Approximate values: calculated results with some random noise added.

The approximate r2SCAN+rVV10 with HSE06 band edges result for the CBM of HfS2 relative to AlInN2 of the HfS2(0001) (P-3m1)/AlInN2(010) (Pmc21) [wurtzite (10-10)] heterointerface is about -1.50 eV.
Our approximate HSE06 estimate of the energy of segregation to the interface from within Si0.5Ge0.5 for Sn substituting for Ge or Si at the Si0.5Ge0.5/Si(110) heterointerface (1.19×10¹⁴ atoms/cm²) (remark: the alloy is an ordered stand-in) is 0.03 eV.
The approximate HSE06 donor level (+1/0) above Ev for the O–H complex (O_i–H_i) in alpha-quartz SiO2 (#154) is about 2.02 eV.
For reference, the approximate r2SCAN+rVV10 with HSE06 band edges VBM of WSSe relative to ZrSSe for a ZrSSe/WSSe heterobilayer (remark: this method failed a lab check: barrier for holes) is 0.78 eV.
In the case of the Y2O3(110) (Ia-3)/LaAlO3(11-20) (R-3c) heterointerface, the VBM of Y2O3 relative to LaAlO3 from approximate r2SCAN+rVV10 with HSE06 band edges is -0.33 eV.
The approximate HSE06 result for the transition level (+6/+4) below Ec of C on O's site next to Sn on Hf's site in monoclinic HfO2 (P21/c) (remark: the host may rearrange around C_O–Sn_Hf(+6); C_O–Sn_Hf(+6) may not be converged) is about 4.39 eV.
With approximate r2SCAN with HSE06 band edges, the barrier height ΦBn for YPd3 on 3C-SiC(001) (remark: this method failed its lab check) is about 1.1 eV.
The approximate HSE06 result for the binding energy Eb (energy cost of separating the pair) for Si_Ga• + Te_P• + 2 e⁻ → (Si_Ga-Te_P)× of the Te–Si complex (Te_P–Si_Ga) in zincblende GaP (#216) is about 0.74 eV.
